crystal, space group, system, method, remark, result
In1 S3 Sc1, Cmc2_1, "N dopant on a S site (N_S), defect formation energy minimized over growth conditions", ML-r2SCAN+rVV10 with HSE06 band edges, further charges may be stable, defect formation energy at the valence band maximum (q = +1) 2.64 eV
Ga18 La5 Mg3 Rh2 Y3, P3m1, -, ML-r²SCAN, -, free-carrier plasma energy without interband screening 2.56 eV
Al1 C1 Ga1 Y4, Cmcm, -, ML-r²SCAN, "probably metallic, and in good metals electrons carry most of the heat", minimum lattice contribution to the thermal conductivity 0.793 W/m·K
F1 Ga1 O1, Pmmn, absolute temperature 300 K, ML-r²SCAN, -, coherences' conductivity κC as a percentage of total lattice thermal conductivity 3.0